Learned estimates of DFT results for possibly hypothetical materials.

[ML-r2SCAN] As3 Ir1 Si3 [P2_1], interchange of one As atom and one Ir atom, charge: 0: formation energy of a close antisite pair = 3.34 eV
[ML-r²SCAN+U+rVV10] O6 Sn2 V1 (100) surface [P4_2/mnm]: γ_surf = 1.43 J m⁻²
[ML-r²SCAN with HSE06 band edges] NiAl on Si(111) (remark: this method failed a lab check): Schottky barrier Φ_n = 0.51 eV
[ML-r2SCAN] Mg3Zn2H10O10 [P-1], at 300 K: isotopically pure lattice thermal conductivity = 5.0 W/(m·K)
[ML-r²SCAN+rVV10] lithium(100) on a potassium chloride (100) substrate (remark: this method failed a lab check): separation work = 0.19 J m⁻²
[ML-r2SCAN] ordered Cu3Te0.5S1.5 [I4/mmm]: shear modulus of elasticity = 22.9 GPa
[ML-r²SCAN+rVV10 with HSE06 band edges] cerium(001) bonded to barium sulfate (001) (baryte structure): Schottky barrier Φ_n = 2.31 eV
[ML-r2SCAN] Al0.51Ta0.19Mg0.16Si0.14O1.68 glass (remark: a learned potential made the glass): formation energy E_f = -3.03 eV/atom
[ML-r²SCAN+rVV10] iridium(100)/hafnium disulfide monolayer contact: unrelaxed W_sep = 2.03 J m⁻²
[ML-r2SCAN] Pd3 Pt3 Y2 (110) surface [Pmmm]: work function = 4.16 eV
[ML-r²SCAN+rVV10] Ac1 Ce1 K2 S4 [P2/m]: effective mass of electrons = 11.2 mₑ
[ML-r²SCAN+rVV10] cubic hafnium oxide (110) on a Sr3Sn2O7(100) substrate, fit 2 (remark: this method failed a lab check): separation work = 1.57 J m⁻²
[ML-r²SCAN+U+rVV10] Co2Cr3O12 [P21/c], (010) surface: γ_surf = 0.48 J m⁻²
[ML-r2SCAN] H in Pt at 550 K: GB segregation free energy = -0.14 eV
[ML-r2SCAN] Al5 Co2 Ir2 Sc3 Si3 [Cmcm], neutral scandium vacancy, Sc-rich chemical potentials: ΔE_f = 3.55 eV
[ML-r2SCAN] Ge2 Mg4 Mn1 Y5 (101) surface [Fmm2]: work function = 3.28 eV
[ML-r²SCAN+rVV10] AuIn2(111)/bismuth oxychloride monolayer contact: unrelaxed W_sep = 0.27 J m⁻²
[ML-r2SCAN] Be1 O4 Sr2 Zn1 [P2_1]: effective hole mass = 3.11 mₑ
[ML-r²SCAN with HSE06 band edges] Ba1 Np1 O6 Ti1 [P-31c], native oxygen interstitial, Δμ at the growth limit of lowest defect ΔH_f (remark: further charges may be stable): formation energy ΔE_f with the Fermi level at the center of the bandgap = 1.81 eV
[ML-r²SCAN+rVV10] Ba (barium metal) [Fm-3m], (331) surface: work function = 2.43 eV
[ML-r²SCAN+U on a learned potential's paths] Fe8 Mn3 O16 [Ama2], migration of the oxygen vacancy, ion charge: 2, path: the easiest: migration barrier = 0.84 eV
[ML-r2SCAN] Ag3 Bi1 O4 [R3c]: estimated VBM–CBM gap = 0.00 eV
[ML-r2SCAN] Au2 Ca1 N1 Si2 [I4/mmm]: shear modulus of elasticity = 40.5 GPa
[ML-HSE06] B2 Ba2 Ca1 O6 [C2/c]: formation energy = -2.94 eV/atom
[ML-r²SCAN+rVV10] P63/mmc MoS2(0001) on I4/mmm Ba3In2O6(001) (remark: this method failed a lab check): separation work = 0.41 J m⁻²
[ML-r²SCAN with HSE06 band edges] ZnP2O6 [C2/c], Li on Zn's site, in the growth that favours it most (remark: further charges may be stable): formation energy ΔE_f with the Fermi level at the center of the bandgap = -0.42 eV
[ML-r2SCAN] In2 Ti1 (100) surface [I4_1/amd]: work function = 4.19 eV
[ML-r2SCAN] crystalline NbRu on amorphous HfO2 with 2 O/nm² between them (remark: a learned potential made the glass; this method failed a lab check): eWF = 4.21 eV
[an ML model of a dielectric-dependent hybrid + SOC] β-Al1.25In0.25Ga0.5O3/β-AlGa0.75In0.25O3 heterojunction, coherently strained to (010)-oriented β-Ga2O3 (remark: this method failed a lab check): valence band offset of β-Al1.25In0.25Ga0.5O3 with respect to β-AlIn0.25Ga0.75O3 = -0.06 eV
[ML-r2SCAN] In2 O5 Si1 [P2_1/c], 300 K: isotopically pure lattice thermal conductivity = 4.3 W/(m·K)
[ML-r²SCAN+rVV10 with HSE06 band edges] ruthenium diboride (110)/cubic zinc sulfide (110) interface, fit 2 (remark: this method failed a lab check): Schottky barrier Φ_n = 1.13 eV
[ML-r2SCAN] Bi6 Cs1 Li2 O1 [Cmc2_1]: incompressibility = 19.2 GPa